Estimates, from a fitted model

# ML-estimated linear expansion coefficient [10⁻⁶/K]; ML-estimated volume per atom [Å³ per atom]; ML-estimated heat conductivity [W/(m K)]; ML-estimated enthalpy of formation [eV/atom]; ML-estimated melting point [K]
Cs3NaMo0.6W1.4O8: 28.6, 20.0, 1.1, -2.30, 1100
Cr0.6Mn0.6Fe0.6Co0.15Ca0.45Ni0.6O4: 9.8, 10.40, 3.7, -2.07, 1700
Tl2Mn2Se3O12: 19.5, 15.17, 1.3, -1.17, 910
Hg3N2: 18.8, 18.41, 3.1, 0.44, 770
Ir5Ni6: 9.4, 12.51, 55, 0.00, 1800
La2Sb2N: 13.3, 27.4, 4.6, -1.24, 1500
La6Te2O15: 9.4, 14.91, 2.1, -3.07, 2200
Si3O4: 8.5, 12.71, 8, -2.65, 1200
K5Sn3O: 32.2, 34.1, 0.8, -0.66, 860
HoSb2PO9: 6.3, 13.11, 3.6, -2.37, 1600
Y0.7Er0.3N: 9.0, 14.31, 6.3, -1.96, 2800
Fe0.2Sc1.8O3: 8.1, 11.67, 6.9, -3.67, 2300
KEu6GdTiO13: 9.7, 14.47, 2.4, -3.38, 2100
Fe2N0.6994O0.0216C0.159: 17.0, 9.93, 4.7, -0.07, 1300
Bi2BaC2O8: 18.0, 13.87, 1.0, -1.81, 1200
Ga2C2O7: 11.1, 10.05, 3.6, -1.82, 1100
KYTe2Se8: 20.7, 28.9, 0.72, -0.65, 860
SnS2O6 (P21/c): 21.7, 14.94, 3.1, -1.42, 610
Pb2Ru2O7 (Fd-3m, No. 227): 8.2, 12.77, 3.0, -1.17, 1300
Pd0.8Cu0.2: 12.7, 14.25, 73, -0.05, 1600
W0.95Nb0.05: 4.8, 15.85, 100, -0.01, 3400
Al2O5Se: 12.8, 11.39, 4.3, -2.49, 1300
Na2Mg3SiF12: 16.2, 11.60, 3.4, -3.66, 1100
CsSr(NO2)3: 28.2, 15.34, 1.3, -1.13, 730
VZrF7: 8.0, 15.66, 2.8, -3.59, 1300
Mo0.94V0.06: 5.6, 15.37, 120, -0.02, 2700
NiMnS2O6: 12.6, 12.45, 2.7, -1.52, 1000
Co7Pb3: 15.6, 14.52, 10, 0.21, 1100
Sc4SiC4: 9.2, 13.13, 17, -0.72, 2200
Ni0.28Cu0.72: 15.0, 11.49, 190, 0.00, 1300
BiCrPO6: 8.7, 12.55, 2.5, -2.08, 1300
PtCoCrAl3: 11.4, 13.43, 7.5, -0.60, 1600